Fm-3m Tl2PtCl6(100) on Pmc21 ScAlN2(010) [wurtzite (10-10)] | ML-r2SCAN+rVV10 (remark: this method failed a lab check) | work of separation 0.75 J/m^2
zinc metaphosphate (space group #26) | ML-r²SCAN | clamped-ion dielectric permittivity ε(∞) 2.60